Estimates for ideal, clean interfaces

At the estimated r2SCAN+rVV10 level, MgAg(110)/Ag2GeS3(100) (remark: this method failed a lab check: work of separation) shows a work of separation of 1.02 J/m².

According to estimated r2SCAN+rVV10, Nb3B2(111)/Zr2Ni(110) has a work of separation of 4.54 J/m².

According to estimated r2SCAN+rVV10, BeTe(100)/GaAs(100) has a work of separation of 1.46 J/m².

At the estimated r2SCAN+rVV10 level, Pnma PtSi(100) on Pa-3 PdAs2(100) shows a work of separation of 2.15 J/m².

According to estimated r2SCAN+rVV10, C2/m CuAl(001) on Fm-3m NdTe(100) has a work of separation of 1.63 J/m².

According to estimated r2SCAN+rVV10, CaCN2(01-12)/SrSiO3(11-1) has a work of separation of 0.72 J/m².

According to estimated r2SCAN+rVV10, KDyS2(10-14)/GaSb(110) has a work of separation of 0.43 J/m².

According to estimated r2SCAN+rVV10, In(001)/PbBrF(001) (remark: this method failed a lab check: work of separation) has a work of separation of 0.25 J/m².

At the estimated r2SCAN+rVV10 level, Ir(111)/BeSe(111)A (remark: this method failed a lab check: work of separation) shows a work of separation of 1.96 J/m².

According to estimated r2SCAN+rVV10, Pm-3m HfRu(100) on Pm-3m ErMg(100) has a work of separation of 3.76 J/m².

At the estimated r2SCAN+rVV10 level, Pm-3m LiTl(100) on Fm-3m ThN(111) shows a work of separation of 1.93 J/m².

At the estimated r2SCAN+rVV10 level, LaRh2(100)/InS(100) (remark: this method failed a lab check: work of separation) shows a work of separation of 2.2 J/m².

According to estimated r2SCAN+rVV10, CrB4(101)/Cu3VS4(100) (remark: this method failed a lab check: work of separation) has a work of separation of 1.44 J/m².

At the estimated r2SCAN+rVV10 level, MoB(001)/ScVO4(101) (remark: this method failed a lab check: work of separation) shows a work of separation of 1.03 J/m².

At the estimated r2SCAN+rVV10 level, Ibam Ti6Ge5(010) on P-3m1 Pr2O2S(01-11) (remark: this method failed a lab check: work of separation) shows a work of separation of 1.07 J/m².

At the estimated r2SCAN+rVV10 level, LaH2(111)/Fe3C(010) shows a work of separation of 1.93 J/m².